Estimates, from a fitted model

Columns: ML-estimated Debye temperature θ_D [K]; ML-estimated atomic volume [Å³ per atom]; ML-estimated thermal conductivity [W m⁻¹ K⁻¹]; ML-estimated shear modulus [GPa]; ML-estimated bulk modulus [GPa]
DyCu3Ir = 263 15.2 24.0 50.1 140
SrAuPb3 = 132 29 20.3 14.0 47
VCo2Te2 = 232 18.2 3.37 28.7 57
Nb5Bi4 (I4/m) = 215 23 4.57 39.4 77
Ba0.92Ni4Sb2.25Sn9.75 = 252 23 17.6 40.2 80
PdAu2Si = 180 15.5 24.1 29.6 150
P0.95Zr0.05 = 366 20 5.8 27.0 34
Ba4Cd5Sn3P10 = 252 26 1.31 28.5 48
CeSe3As = 213 26 0.77 22.7 48
V2In3 = 309 18.8 4.03 56 100
LaAg0.5Rb0.5Sb2 = 204 32 10.5 23.3 43
Zr1.39Ni2Sn1.61 = 352 17.0 11.2 68 140
Pt0.1Rh0.9 = 422 13.9 97 132 260
AgCd2InS4 = 209 25 2.00 16.4 55
CsSrAs = 144 38 0.80 9.2 22
Ba2Cu2Sr(TeO)2 (I4/mmm) = 211 23 1.49 29.5 52